Interstitial S in YScAl2O6 in Pmn21 was studied in an ML model of the study of a defect (r²SCAN, against HSE06's band edges) (remark: further charges may be stable), where its defect formation enthalpy at mid-gap E_F under the growth conditions most favourable to the defect equals 7.7 eV. Within ML-r²SCAN+rVV10 with HSE06 band edges, a substitutional Te impurity at the P site (TeP) in GeP in C2/m (in the growth that favours it most) (remark: further charges may be stable) is found to have a formation energy (E_F = E_g/2) of 0.9 eV. Within ML-r²SCAN with HSE06 band edges, Al on Ge's site in Ag8GeS6 in Pna21 (in the growth that favours it most) (remark: further charges may be stable) is found to have a formation energy (E_F = E_g/2) of 0.2 eV. A Pr atom occupying an Al lattice site in ordered Ga0.5Al1.5O3 in P-1 (in the growth regime where the defect forms most readily) was studied in ML-r²SCAN with HSE06 band edges (remark: further charges may be stable), where its formation energy (E_F = E_g/2) equals 3.2 eV. Within ML-r²SCAN+rVV10 with HSE06 band edges, a substitutional Mg impurity at the Na site (MgNa) in AuNa2Sb in Cmcm (in the growth that favours it most) (remark: further charges may be stable) is found to have a formation energy (E_F = E_g/2) of 0.4 eV. Within ML-r²SCAN+rVV10 with HSE06 band edges, a substitutional Al impurity at the Si site (AlSi) in Ag2BaSiTe4 in Pc (in the growth that favours it most) (remark: further charges may be stable) is found to have a formation energy (E_F = E_g/2) of -0.2 eV. Within ML-r²SCAN with HSE06 band edges, a Si vacancy defect (VSi) in PdSi64 in R-3m (in the growth that favours it most) (remark: further charges may be stable) is found to have a formation energy (E_F = E_g/2) of 2.9 eV. Interstitial Cd (Cd_i) in Cd2NF in Fd-3m (in the growth that favours it most) was studied in ML-r²SCAN with HSE06 band edges (remark: further charges may be stable), where its formation energy (E_F = E_g/2) equals 1.1 eV. Within an ML model of the study of a defect (r²SCAN, against HSE06's band edges, with one trapped carrier's self-interaction removed), an Au interstitial defect (Au_i) in ordered Ba0.25Ca0.75O in P3m1 (remark: further charges may be stable) is found to have a defect formation enthalpy at mid-gap E_F under the growth conditions most favourable to the defect of 3.6 eV. Within ML-r²SCAN with HSE06 band edges, I on Tl's site in TlSc2IO8 in Cmmm (in the growth that favours it most) (remark: further charges may be stable) is found to have a formation energy (E_F = E_g/2) of 0.5 eV. An In vacancy defect (VIn) in ordered In0.5Al1.5S3 in P3_1 (in the growth that favours it most) was studied in ML-r²SCAN+rVV10 with HSE06 band edges (remark: further charges may be stable), where its formation energy (E_F = E_g/2) equals 1.8 eV. Interstitial Cd in Pb2CdS3 in Pnma (in the growth that favours it most) was studied in ML-r²SCAN+rVV10 with HSE06 band edges (remark: further charges may be stable), where its formation energy (E_F = E_g/2) equals 1.5 eV.